{"compound": "a-P2O5-BaO-HfO2 (molar ratio 36.1:49:15)", "method": "ML-r2SCAN meta-GGA", "remark": "a learned potential made the glass", "dielectric constant κ (static)": 9.2}
{"compound": "amorphous La32S26Mg22In20 oxynitride with 32% N", "method": "ML-r2SCAN meta-GGA", "remark": "a learned potential made the glass", "dielectric constant κ (static)": 17.9}